ML-r2SCAN+rVV10 predicts that Li$_{6}$SbTe$_{2}$ [P$\bar{3}$m1, trigonal] has an atomisation energy per atom of 2.86 eV per atom.

ML-r2SCAN gives LuCaLiI$_{6}$ [P1, triclinic] a refractive index of 1.94.

ML-r2SCAN+rVV10 predicts that SbMoS$_{2}$O$_{2}$ [P6$_{3}$/mmc, hexagonal] has a phonon free energy at 100 K of 51.0 meV/atom.

ML-r2SCAN predicts that SrMg2Ga2 [P-62m] has a C12 of 25 GPa.

ML-r2SCAN+rVV10 gives ZrHf$_{3}$O [R3, rhombohedral] an ε″(633 nm) of 21.4.

ML-r2SCAN+rVV10 shifted to the HSE06 gap gives AlGaMgSe$_{4}$ [I$\bar{4}$, tetragonal] an Abbe number (ν$_{d}$) of 13.9.

ML-r2SCAN gives GaSc$_{3}$Mn$_{2}$B$_{4}$ [Pmmm, orthorhombic] a saturation magnetization of 0.004 T.

ML-HSE06 gives TaCsO$_{4}$ [P$\bar{1}$, triclinic] a V/N of 19.2 Å³ per atom.

ML-r2SCAN predicts that Pt$_{3}$VSc$_{2}$Sb$_{3}$ [C2/c, monoclinic] has an energy difference between the first and second conduction bands of 0.06 eV.

ML-r2SCAN predicts that Ir$_{2}$ScSi$_{2}$ [P4/nmm, tetragonal] has a zero-point energy correction of 40.5 meV/atom.

ML-r2SCAN gives Al$_{12}$Rh$_{3}$Be [P4/mmm, tetragonal] an imaginary part of the dielectric constant due to interband transitions at 1 eV of 36.8.

ML-r2SCAN+rVV10 predicts that moëloite (Pb$_{6}$Sb$_{6}$S$_{17}$) has a C11 of 60 GPa.